# Predictions of a model fitted to DFT (not simulated directly)

Q: What does ML-r²SCAN+U and HSE06 give for K$_{2}$Ba$_{2}$FeNb$_{3}$O$_{12}$ [No. 5]?
A: The high-frequency dielectric constant is 4.96.

Q: What does ML-r2SCAN meta-GGA give for Cu$_{3}$In$_{3}$Ga$_{2}$P$_{2}$S$_{6}$ [No. 121]?
A: The high-frequency dielectric constant is 8.7.